Estimates from a network trained on simulations for real and hypothetical materials (not simulated directly):

[ML-r2SCAN+rVV10 with HSE06 band edges] Im-3m Mo(110) on Fm-3m KCl(100) (remark: this method failed a lab check): n-type Schottky barrier height = 1.78 eV
[ML-r2SCAN+rVV10 with HSE06 band edges] Pm3̄m NdZn(110)/R3̄m Sr₃P₂O₈(0001) contact (remark: this method failed a lab check; 4f levels left out): n-type Schottky barrier height = 2.32 eV